Values estimated by a neural network for possibly hypothetical materials.

[ML-r2SCAN] Mg2Pt5In (Pbam): Im ε_inter at ħω = 3 eV = 10.9